| Crystal | Functional | Remark | Electron barrier height [eV] |
|---|---|---|---|
| Si (110) covered by OsO2, with segregated O | ML-r2SCAN with HSE06 band edges | this method failed a lab check | 0.38 |
| SrGe on AlGaSb2(001) | ML-r2SCAN with HSE06 band edges | this method failed a lab check | 0.24 |
| AlN (000-1) covered by Co2Si | ML-r2SCAN with HSE06 band edges | this method failed a lab check | 2.87 |
| Pt2Ga3 on In2AsP(001) | ML-r2SCAN with HSE06 band edges | this method failed a lab check | 0.04 |
| Si (110) covered by W5Si3 | ML-r2SCAN with HSE06 band edges | this method failed a lab check | 0.54 |
| F-terminated diamond (110) covered by YB2 | ML-r2SCAN with HSE06 band edges | this method failed a lab check | 1.06 |
| AlGaSb2 (001) covered by Sc3RuC4 | ML-r2SCAN with HSE06 band edges | this method failed a lab check | 0.30 |
| Ni3Ge on InAlP2(001) | ML-r2SCAN with HSE06 band edges | this method failed a lab check | 1.11 |
| O-terminated diamond (110) covered by PtSi | ML-r2SCAN with HSE06 band edges | this method failed a lab check | 3.34 |
| InGaAs2 (001) covered by TaPd2 | ML-r2SCAN with HSE06 band edges | this method failed a lab check | -0.01 |
| CdZnTe2 (001) covered by PtTe2 | ML-r2SCAN with HSE06 band edges | this method failed a lab check | 1.08 |
| GaN (0001) covered by AgZn | ML-r2SCAN with HSE06 band edges | this method failed a lab check | 0.93 |
| Zr5Ge3 on H-terminated diamond(001) | ML-r2SCAN with HSE06 band edges | this method failed a lab check | 4.71 |
| PtAl2 on diamond(111) | ML-r2SCAN with HSE06 band edges | this method failed a lab check | 4.48 |
| Ga2AsP (110) covered by Pd2Ga | ML-r2SCAN with HSE06 band edges | this method failed a lab check | 1.15 |
| diamond (111) covered by VRh3 | ML-r2SCAN with HSE06 band edges | this method failed a lab check | 4.19 |
| VB on SiGe(001) | ML-r2SCAN with HSE06 band edges | this method failed a lab check | 0.68 |
| Zr2Ag on AlGaN2(000-1) | ML-r2SCAN with HSE06 band edges | this method failed a lab check | 1.14 |
| Ge (100) covered by CoIn2 | ML-r2SCAN with HSE06 band edges | this method failed a lab check | 0.63 |
| Si (110) covered by Nb3Te, with segregated As | ML-r2SCAN with HSE06 band edges | this method failed a lab check | 0.36 |
| AlGaN2 (0001) covered by VP | ML-r2SCAN with HSE06 band edges | this method failed a lab check | 1.94 |
| AlGaN2 (0001) covered by NiBi2 | ML-r2SCAN with HSE06 band edges | this method failed a lab check | 1.44 |
| β-Ga2O3 (100) covered by RhPb2 | ML-r2SCAN with HSE06 band edges | this method failed a lab check | 0.37 |
| MgCu2 on InP(001) | ML-r2SCAN with HSE06 band edges | this method failed a lab check | 0.17 |
| TaRh3 on BeTe(001) | ML-r2SCAN with HSE06 band edges | this method failed a lab check | 2.11 |
| ScGa on diamond(110) | ML-r2SCAN with HSE06 band edges | this method failed a lab check | 4.27 |
| ZrNi2Si2 on In2AsP(110) | ML-r2SCAN with HSE06 band edges | this method failed a lab check | -0.09 |
| AlN (10-10) covered by GdB2 | ML-r2SCAN with HSE06 band edges | this method failed a lab check; 4f levels left out | 2.57 |
| Si (110) covered by Sc5Sn3, with segregated P | ML-r2SCAN with HSE06 band edges | this method failed a lab check | 0.26 |
| Gd5Si3 on Cd2SeTe(001) | ML-r2SCAN with HSE06 band edges | this method failed a lab check; 4f levels left out | -0.24 |
| LaPd3 on AlGaN2(10-10) | ML-r2SCAN with HSE06 band edges | this method failed a lab check | 2.05 |
| SiGe (100) covered by Zr2Pd | ML-r2SCAN with HSE06 band edges | this method failed a lab check | 0.46 |